Surrogate-model predictions for materials that may not exist (not first-principles results)

Within ML-r²SCAN+rVV10, a-Ge45Ti39Se16 (remark: a learned potential made the glass) is found to have a Young's modulus of 89 GPa.